Predictions of a model fitted to DFT (not calculations):

| Compound | Symmetry | Theory | Remark | top zone-centre optical mode [cm^-1] |
|---|---|---|---|---|
| RhCsCl | R3m | ML-HSE06+D3 | without LO-TO splitting | 303 |